crystal	space group	functional	shear modulus G [GPa]
RbRhUS3	Cmcm	ML-r2SCAN+D4	21.9
NdMn12	I-4m2	ML-LDA	75
Mg2GaNbO6	Cc	ML-r2SCAN	78
Mg2GdSbO6	P2_1/c	ML-r2SCAN	81
RbLiAl2Zn2F12	P-31c	ML-r2SCAN	26.6
MnGeBO5	P21/m	ML-r2SCAN+U	82
Ge4SnV2O15	C2/c	ML-r2SCAN+U	63
Rb2Ag2Ge2MoAu4S11	C2/m	ML-r2SCAN+rVV10	8.7
Zr2Ir12P7	P-6	ML-r2SCAN	84
SnPt3O7	R-3	ML-r2SCAN	39.8
LaNi2N2	P-1	ML-r2SCAN	55
TiNb4Mo3	Pmmm	ML-r2SCAN	57
La2Ni2SnC	Immm	ML-r2SCAN	28.5
Be4Cd4SeS7	Cm	ML-r2SCAN	32.3
Ti2TaMo3	Cmmm	ML-r2SCAN	35.2
MnAg(PO4)2	C2/c	ML-r2SCAN+U	40.0